Crystal; Space group; Theory; Remark; Result
TeO3(01-12) covered by SrCaSn(100); -; ML-r2SCAN+rVV10 with HSE06 band edges; -; barrier height for holes going from the film to the substrate 3.0 eV
GaP3O9; P2_1/c; ML-HSE06; -; electronic part of the relative permittivity (εel) 2.4
AlZnSr2(11-20); R3m; ML-RPBE; -; ΔE_ads(CO) at the RPBE level -1.0 eV
Nb3SiC; Cmcm; ML-r2SCAN; -; modulus of rigidity 125 GPa
Ba3Ni3Zn; Cmcm; ML-r2SCAN; -; bulk modulus 33 GPa
CdCaRb2As2; P4/nmm; ML-r2SCAN+rVV10; without LO-TO splitting; highest Γ-point phonon frequency 229 cm⁻¹
junction between InxAl1−xP (x = 0.875) and InxAl1−xAs (x = 0.875) on InP(001); -; ML-HSE06+SOC; this method failed a lab check; barrier height for electrons going from the first layer to the second layer -0.5 eV
ZnO(10-10) covered by SrO(100), coincidence cell 2; -; ML-r2SCAN+rVV10 with HSE06 band edges; -; barrier height for holes going from the film to the substrate 0.1 eV